Approximate values from a learned model for known or invented materials

ML-r2SCAN with HSE06's shift run on amorphous 76.5GeO₂–19.8Ga₂O₃–3.7Bi₂O₃ (mol%) (remark: a learned potential made the glass; this method failed a lab check) finished: predicted Tauc gap = 4.1 eV
ML-r2SCAN with HSE06's shift run on a-Sb₄₅As₂₇Se₉Te₁₉ (remark: a learned potential made the glass; this method failed a lab check) finished: predicted Tauc gap = 0.4 eV